Learned estimates of DFT results for possibly hypothetical materials (not calculations).

Compound & Space group & Case & Method & Ionization potential [eV] \\
\hline
B$_{3}$AsSe$_{2}$ & R3m & (01-15)-oriented surface, from the bulk band edges & ML-r2SCAN+rVV10 & 5.18 \\
CeNpBeZn$_{2}$S$_{6}$ & Cmc2$_{1}$ & (100)-oriented surface, from the bulk band edges & ML-r2SCAN & 4.45 \\
Tl2Ti2O7 & P21/m & (11-1) surface, from the bulk band edges & ML-r2SCAN & 7.12 \\
Bi$_{3}$In$_{5}$Se$_{12}$ & C2/m & (001)-oriented surface, from the bulk band edges & ML-r2SCAN & 5.81 \\
Be$_{2}$SiC$_{2}$ & P6$_{3}$cm & (11-20)-oriented surface, from the bulk band edges & ML-HSE06 & 5.48 \\
Rb$_{3}$GeSe$_{3}$ & C2/c & (10-1)-oriented surface, from the bulk band edges & ML-r2SCAN+rVV10 & 3.58 \\
Cu2SiTe2S & Cmc21 & (110) surface, from the bulk band edges & ML-r2SCAN+rVV10 & 4.83 \\
BaYAlS4 & P21/m & (110) surface, from the bulk band edges & ML-r2SCAN & 5.96 \\
RbBaPO4 & Pnma & (100) surface, from the bulk band edges & ML-HSE06 & 5.59 \\
SrAl2O4 & P21 & (100) surface, from the bulk band edges & ML-HSE06 & 7.25 \\
NiCo$_{2}$F$_{8}$ & P1 & (100)-oriented surface, from the bulk band edges & ML-HSE06 & 10.51 \\
BaCa$_{7}$O$_{8}$ & Fm-3m & (110)-oriented surface, from the bulk band edges & ML-HSE06 & 4.44 \\
AgCr(SO$_{4}$)$_{2}$ & C2/m & (001)-oriented surface, from the bulk band edges & ML-r2SCAN+rVV10 & 5.69 \\
Sr3MoO6 & P21/c & (010) surface, from the bulk band edges & ML-HSE06 & 6.80 \\
Sr$_{2}$ScWO$_{6}$ & P2$_{1}$/c & (22-1)-oriented surface, from the bulk band edges & ML-HSE06 & 3.84 \\
BiScIrO6 & P21/c & (100) surface, from the bulk band edges & ML-r2SCAN & 5.14 \\